Approximate values: calculated results with some random noise added.

The approximate HSE06 pairing energy for V_O× + V_O•• -> (V_O–V_O)•• (> 0 is attractive) for an oxygen divacancy in IGZO (P2/m, monoclinic, compositionally ordered alloy) is about 0.91 eV.
The pairing energy for Al_La× + Ge_La′′′ -> (Al_La–Ge_La)′′′ (> 0 is attractive) for Al substituting for La neighboring Ge substituting for La in A-lanthanum oxide, according to approximate PBE0, is 0.83 eV.
For Mg on Si's site next to Sn on Si's site in α-quartz SiO2 (P3221), we find the approximate HSE06 pairing energy for EF at the CBM (> 0 is attractive) to be -1.3 eV.
Density functional theory with approximate r2SCAN puts the pairing energy for S_O× + Cuᵢ•• -> (S_O–Cuᵢ)•• (> 0 is attractive) for S on O's site next to interstitial Cu in monoclinic HfO2 (P21/c) (remark: a level of S_O–Cu_i may be missing) at about 0.9 eV.
For N substituting for O neighboring Zr substituting for In in bixbyite indium oxide (Ia-3, cubic) (remark: N_O–Zr_In(+3) has rearranged away from the named sites), the pairing energy for N_O•• + Zr_In• -> (N_O–Zr_In)••• (> 0 is attractive) expected from approximate HSE06 is about -0.3 eV.
The approximate HSE06 pairing energy for EF at the CBM (> 0 is attractive) for B at a substitutional site neighboring Zn at a substitutional site in silicon is -0.46 eV.
In the approximate r2SCAN description of C substituting for O neighboring Sr substituting for Hf in m-hafnium oxide, the pairing energy for C_O′ + Sr_Hf′′ -> (C_O–Sr_Hf)′′′ (> 0 is attractive) is about -0.2 eV.
The pairing energy for F_O• + F_O• -> (F_O–F_O)•• (> 0 is attractive) for F substituting for O neighboring F substituting for O in zircon (ZrSiO₄), according to approximate PBE0, is about -0.04 eV.
The predicted pairing energy for EF at midgap (> 0 is attractive) for P on Ge's site next to interstitial H in zinc-blende SiGe (F-43m, an ordered alloy), using approximate HSE06, is 0.91 eV.
Approximate HSE06 predicts the pairing energy for Cl_C•• + Nᵢ× -> (Cl_C–Nᵢ)•• (> 0 is attractive) for Cl on C's site next to interstitial N in 4H-SiC (P63mc) (remark: Cl_C–N_i(+2) is lower with its parts further apart; N_i can rearrange into a lower defect) to be about 1.5 eV.
According to approximate HSE06, the pairing energy for F_O• + V_Be× -> (F_O–V_Be)• (> 0 is attractive) for F substituting for O neighboring a Be vacancy in wurtzite beryllium oxide (P6₃mc, hexagonal) equals 0.76 eV.
Going by approximate HSE06, the pairing energy for Au_Si× + Bi_Si• -> (Au_Si–Bi_Si)• (> 0 is attractive) for Au at a substitutional site neighboring Bi at a substitutional site in silicon should be about -0.10 eV.
The table lists the approximate r2SCAN pairing energy for V_O′ + V_O× -> (V_O–V_O)′ (> 0 is attractive) for an oxygen divacancy in monoclinic zirconia (P2₁/c, monoclinic) as 0.23 eV.
